Compound & Space group & Theory & Result \\
\hline
orthorhombic Ti$_3$NbMo$_4$ & Pmmm, #47 & ML-DFT-r2SCAN & inverse volume compressibility 192 GPa \\
V4Au5 & I4/mmm & ML-DFT-r2SCAN & figure of merit ρ$_{0λ}$ 22.0 ×10⁻¹⁶ Ω m² \\
Y6Lu6Se3S3O4 & P4/nmm & ML-r²SCAN+rVV10 & max. plasma freq. 3.93 eV \\
cubic K$_3$AlF$_6$ & - & ML-r²SCAN+rVV10 & phonon cutoff frequency 674 cm^-1 \\
monoclinic CaGeBi$_4$S$_{10}$ & C2/m, #12 & ML-r²SCAN+rVV10 and r²SCAN & binding energy of the electron polaron 35 meV \\
orthorhombic IMgVO$_4$ & Pnma, #62 & ML-DFT-r2SCAN & predicted band gap volume deformation potential 0.67 eV \\
cubic BaSr$_3$Cu & Pm$\bar{3}$m, #221 & ML-DFT-r2SCAN & DOS at the Fermi level 0.706 per eV per atom \\
triclinic Cu$_2$HgSiTeZn$_3$ & P1, #1 & ML-DFT-r2SCAN & maximum longitudinal piezoelectric voltage coefficient g$_{33}$* 44 mV m/N \\